Estimates from a network trained on simulations for known or invented materials

compound & theory & remark & result \\
\hline
Ca$_x$Pb$_{1-x}$SnO$_3$ (x = 0.5)/SrZr$_x$Sn$_{1-x}$O$_3$ (x = 0.5) heterostructure, coherently strained to (001)-oriented Sr$_{0.5}$Pb$_{0.5}$Hf$_{0.25}$Sn$_{0.75}$O$_3$ & an ML model of a dielectric-dependent hybrid+SOC & this method failed a lab check & conduction band offset (SrZr$_{0.5}$Sn$_{0.5}$O$_3$ relative to Ca$_{0.5}$Pb$_{0.5}$SnO$_3$) 2.23 eV \\
LaGaO$_3$/YGaO$_3$ heterostructure, coherently strained to (001)-oriented PbZr$_{0.5}$Ge$_{0.5}$O$_3$ & an ML model of a dielectric-dependent hybrid+SOC & this method failed a lab check & conduction band offset (YGaO$_3$ relative to LaGaO$_3$) 0.02 eV \\
SrHfO$_3$/SrZr$_x$Sn$_{1-x}$O$_3$ (x = 0.5) heterostructure, coherently strained to (001)-oriented SrTiO$_3$ & an ML model of a dielectric-dependent hybrid+SOC & this method failed a lab check & conduction band offset (SrZr$_{0.5}$Sn$_{0.5}$O$_3$ relative to SrHfO$_3$) 0.37 eV \\
Sr$_x$Pb$_{1-x}$TiO$_3$ (x = 0.5)/YSc$_x$Lu$_{1-x}$O$_3$ (x = 0.5) heterostructure, coherently strained to (001)-oriented LaScO$_3$ & an ML model of a dielectric-dependent hybrid+SOC & this method failed a lab check & conduction band offset (YSc$_{0.5}$Lu$_{0.5}$O$_3$ relative to Sr$_{0.5}$Pb$_{0.5}$TiO$_3$) 3.27 eV \\
KTaO3/PbSnO3 on SrZr0.5Sn0.5O3(001) & an ML model of a dielectric-dependent hybrid+SOC & this method failed a lab check & conduction band offset (PbSnO$_3$ relative to KTaO$_3$) -0.08 eV \\
PbTiO$_3$/La$_{0.5}$Bi$_{0.5}$Lu$_{0.5}$Y$_{0.5}$O$_3$ heterostructure, coherently strained to (001)-oriented KNbO$_3$ & an ML model of a dielectric-dependent hybrid+SOC & this method failed a lab check & conduction band offset (La$_{0.5}$Bi$_{0.5}$Lu$_{0.5}$Y$_{0.5}$O$_3$ relative to PbTiO$_3$) 1.57 eV \\
β-AlGaO$_3$/β-AlIn$_x$Ga$_{1-x}$O$_3$ (x = 0.25) heterostructure, coherently strained to (001)-oriented β-Al$_{1.5}$In$_{0.5}$O$_3$ & an ML model of a dielectric-dependent hybrid+SOC & this method failed a lab check & conduction band offset (β-AlIn$_{0.25}$Ga$_{0.75}$O$_3$ relative to β-AlGaO$_3$) -0.37 eV \\
Ba$_x$Sr$_{1-x}$HfO$_3$ (x = 0.5)/NaSbO$_3$ heterostructure, coherently strained to (001)-oriented Sr$_{0.5}$Pb$_{0.5}$TiO$_3$ & an ML model of a dielectric-dependent hybrid+SOC & this method failed a lab check & conduction band offset (NaSbO$_3$ relative to Ba$_{0.5}$Sr$_{0.5}$HfO$_3$) -3.21 eV \\
LaGa$_x$Sc$_{1-x}$O$_3$ (x = 0.5)/LaInO$_3$ heterostructure, coherently strained to (001)-oriented PbZr$_{0.5}$Hf$_{0.5}$O$_3$ & an ML model of a dielectric-dependent hybrid+SOC & this method failed a lab check & conduction band offset (LaInO$_3$ relative to LaGa$_{0.5}$Sc$_{0.5}$O$_3$) -1.32 eV \\
AgTaO$_3$/BaSnO$_3$ heterostructure, coherently strained to (001)-oriented SrTiO$_3$ & an ML model of a dielectric-dependent hybrid+SOC & this method failed a lab check & conduction band offset (BaSnO$_3$ relative to AgTaO$_3$) -0.60 eV \\
β-(Al$_x$Ga$_{1-x}$)$_2$O$_3$ (x = 0.375)/β-Al$_{1.5}$In$_{0.25}$Ga$_{0.25}$O$_3$ heterostructure, coherently strained to (001)-oriented β-Al$_{1.25}$In$_{0.25}$Ga$_{0.5}$O$_3$ & an ML model of a dielectric-dependent hybrid+SOC & this method failed a lab check & conduction band offset (β-Al$_{1.5}$In$_{0.25}$Ga$_{0.25}$O$_3$ relative to β-Al$_{0.75}$Ga$_{1.25}$O$_3$) 0.22 eV \\
CaSnO3/K0.5Na0.5TaO3 on SrSn0.75Ti0.25O3(001) & an ML model of a dielectric-dependent hybrid+SOC & this method failed a lab check & conduction band offset (K$_{0.5}$Na$_{0.5}$TaO$_3$ relative to CaSnO$_3$) -0.31 eV \\